compound	symmetry	functional	bulk resistivity at room temperature [uOhm cm]
La2InFe5Ag2B6Os	I4/mmm	ML-r²SCAN	52
Ru12La2P7	P-6	ML-r²SCAN	111
Bi7Ir2Sr	Pmmn	ML-r²SCAN	117
AuNi2Zr2	P4/mbm	ML-r²SCAN	34.9
Sr3Ti3Ni4W2	P321	ML-r²SCAN	71
rock-salt gadolinium monobismuthide	-	ML-r²SCAN	32.1
Ni16Y6Ge7	Fm-3m	ML-r²SCAN	71
Nb4TiC4N	I4/mmm	ML-r²SCAN	32.6
stannous selenide (SnSe)	Fm-3m	ML-PBEsol + SOC	53
CoTaB	Pnma	ML-r²SCAN	54
YHf2Sn	Cmcm	ML-r²SCAN	67
Hg3Hf5	P-3m1	ML-PBEsol + SOC	60
BiMn3TaZr3	Fd-3m	ML-PBEsol + SOC	123
Ca4La12Al8Co3Ir4	P-42m	ML-r²SCAN	166
Ti5P3	Pnma	ML-GGA-PBEsol	160
Th2CSb	R-3m	ML-r²SCAN	40.3
Ca2PdGe3	P6/mmm	ML-PBEsol + SOC	32.6
V8GaRe4OsC5	Pmm2	ML-r²SCAN	37.0
PtErGe	R-3m	ML-r²SCAN	38.0
Sr2Cr22CuSn3Ru8Au4	C2/m	ML-r²SCAN	97
CuNi2Co	P-6m2	ML-r²SCAN	3.10
Co2SmB2	I4/mmm	ML-r²SCAN	14.9
Y4Bi3As2Ru2Rh3	P-3m1	ML-r²SCAN	68
FeOs3B8	P63/mmc	ML-GGA-PBEsol	12.7
IrAuO4	C2/m	ML-r²SCAN	40.5
Y2Al4Cu3Si4Au9	P21/m	ML-r²SCAN	26.5
Ti4ScO5	I4/m	ML-GGA-PBEsol	46.3
GaZn2IrSr	P4/mmm	ML-r²SCAN	36.8
Pd8GeTe2	R3c	ML-GGA-PBEsol	47
TaSi3	P3m1	ML-PBEsol + SOC	23.9
GaAg3Mg	P21/c	ML-GGA-PBEsol	11.9
FeSmB4	Cmmm	ML-r²SCAN	35.1